Machine-learning estimates for materials that may not exist (not simulated directly)

ML-r2SCAN meta-GGA predicts that MgZr₃N [Pmn2₁] has a C13 of 61 GPa. ML-r2SCAN meta-GGA gives TlMgAsO₄ [P2₁] a Pugh's ductility index (B/G) of 2.1. ML-r2SCAN meta-GGA gives Li4Cr [I4/m] a Curie–Weiss temperature of -359 K. ML-r2SCAN+rVV10 predicts that Ca4TiSb4 [P-43n] has a ΘD from the first moment of the phonon DOS of 265 K. ML-r2SCAN meta-GGA gives SrRhCN [P4/nmm] a bare conduction-electron plasma energy Ep of 1.9 eV. ML-r2SCAN+U predicts that NiPtS3 [R-3] has a κph,min of 0.9 W/(m·K). ML-r2SCAN meta-GGA predicts that GaPO4 [P3121] has a mean phonon frequency of 508 cm^-1. ML-r2SCAN + spin-orbit coupling predicts that C₄H₉NO₃ [P2₁2₁2₁] has a bandgap (r2SCAN, SOC included) of 5.5 eV.